Note: every value here is a machine-learned estimate of the named method's result; none was calculated or measured. Some random noise has been added.

Entry for the Ga3V complex in diamond-cubic Ge after capturing a single nitrogen interstitial: surrogate HSE06 hybrid DFT capture energy (drop in energy on adding one neutral interstitial to the neutral cluster) = about 5.01 eV.
This section concerns the Pb(111)/RuB2(110) (ruthenium diboride structure) stack with 3.6 fluorine atoms per square nanometre between the layers (remark: not checked against measurements), whose separation energy per unit area (after relaxation, impurity kept on the side that minimizes the energy) in surrogate r2SCAN meta-GGA is about 0.7 J/m².
Using surrogate r2SCAN meta-GGA, we find that the dopant segregation energy (positive if the dopant prefers the semiconductor interior to every interface site) for a single ruthenium interstitial at the interface that Si(111) forms with Pt2Ge (remark: an idealized interface) is -1.86 eV.
The surrogate HSE06 hybrid DFT data give the binding energy (positive if they attract) (between neutral defects) for a pair made of a Fe substitutional on In and Ru in an interstitial position (Fe_In–Ru_i) in CuAu-type In0.5Ga0.5As (long-range-ordered alloy) as 1.0 eV.
The predicted interface segregation energy for one chromium atom in an interstitial position at the plane of contact between Fe3Si (D03) and Si(111) (remark: an idealized interface), using surrogate r2SCAN meta-GGA, is -2.8 eV.
The surrogate r2SCAN meta-GGA data give the interfacial segregation energy for scandium at an interstitial site at the interface that Si(001) forms with a-SiO2 (remark: an idealized interface; a learned potential made the glass) as -2.8 eV.
The value we adopt for the surrogate HSE06 hybrid DFT total complex binding energy (summed formation energies of the neutral constituents minus that of the neutral cluster) of the Te2Mg2V cluster in diamond cubic Si is 9.1 eV.
Within the surrogate HSE06 hybrid DFT approximation, the binding energy (positive if they attract) (between neutral defects) for the As-Sn pair (AsCu–SnCu) in cuprite Cu2O takes the value 1.5 eV.
The surrogate HSE06 hybrid DFT result for the trapping energy (energy released when the neutral cluster binds one more neutral interstitial) of a complex of one vacancy and three N on adjoining lattice sites in diamond-cubic germanium (#227) with vanadium at an interstitial site attached is 3.70 eV.
Based on surrogate r2SCAN meta-GGA, the interfacial segregation energy (energy at the preferred interface site, taking the semiconductor interior as zero) for a single bismuth atom replacing Si located at the Si(001)/Cd boundary (remark: an idealized interface) is estimated at -1.6 eV.
Result for silver at an interstitial site at the interface between Ir2Si and Si(111) (remark: an idealized interface), surrogate r2SCAN meta-GGA level, bulk-to-interface transfer energy (dopant energy at the best interface site minus that in the semiconductor): -2.66 eV.
We consider an extra carbon atom between lattice sites at the plane of contact between YPd3 and Si(001) (remark: an idealized interface), for which the surrogate r2SCAN meta-GGA solute segregation energy (energy with the dopant at its preferred interface site less that with it in the semiconductor) is -2.62 eV.
